formula	functional	remark	low-frequency dielectric constant
amorphous Si–Sr–O–N (29.1 at.% Si, 9.7 at.% Sr, 47.7 at.% O and 13.5 at.% N)	ML-r²SCAN	a learned potential made the glass	7.6
amorphous LaSbSe (atomic ratio La:Sb:Se = 40:4:56)	ML-r²SCAN	a learned potential made the glass	24.7
amorphous Zr–Ta–Al–O (19.1 at.% Zr, 7.9 at.% Ta, 5.9 at.% Al and 67 at.% O)	ML-r²SCAN	a learned potential made the glass	19.9
amorphous W–Te–O–N (23.9 at.% W, 6.4 at.% Te, 40.5 at.% O and 29.3 at.% N)	ML-r²SCAN	a learned potential made the glass	18.0
amorphous Nb–Y–O (24 at.% Nb, 6.4 at.% Y and 69.6 at.% O)	ML-r²SCAN	a learned potential made the glass	22.2
amorphous Zn–Hf–Ga–Si–O (15.1 at.% Zn, 12 at.% Hf, 8.8 at.% Ga, 4 at.% Si and 60.2 at.% O)	ML-r²SCAN	a learned potential made the glass	13.6
amorphous GaZrGeSb (atomic ratio Ga:Zr:Ge:Sb = 41:24:14:21)	ML-r²SCAN	a learned potential made the glass	21.2
amorphous Ti–Nb–La–Ge–O (13.9 at.% Ti, 8.9 at.% Nb, 6.9 at.% La, 3.3 at.% Ge and 67 at.% O)	ML-r²SCAN	a learned potential made the glass	23.9
amorphous Hf70La23Si7 oxynitride with 71% N	ML-r²SCAN	a learned potential made the glass	24.9
amorphous Zr–Hf–Al–Si–O–N (14.4 at.% Zr, 11 at.% Hf, 6.8 at.% Al, 5.7 at.% Si, 42.3 at.% O and 19.9 at.% N)	ML-r²SCAN	a learned potential made the glass	19.3
amorphous Hf–Si–Ta–O (22.4 at.% Hf, 8.2 at.% Si, 2.3 at.% Ta and 67.1 at.% O)	ML-r²SCAN	a learned potential made the glass	13.8
amorphous Ti–Pb–O (22.2 at.% Ti, 16.7 at.% Pb and 61.1 at.% O)	ML-r²SCAN	a learned potential made the glass	27.3
amorphous Hf70Ti17Mo13 oxide	ML-r²SCAN	a learned potential made the glass	19.7
amorphous AlN (atomic ratio Al:N = 52:48, 3.317 g/cm3)	ML-r²SCAN	a learned potential made the glass	9.2
amorphous Hf–Zr–Sc–Y–O–N (16.4 at.% Hf, 9.8 at.% Zr, 6.6 at.% Sc, 3.6 at.% Y, 55.3 at.% O and 8.3 at.% N)	ML-r²SCAN	a learned potential made the glass	22.2
amorphous B52C32N16 at 2.970 g/cm³	ML-r²SCAN	a learned potential made the glass	12.6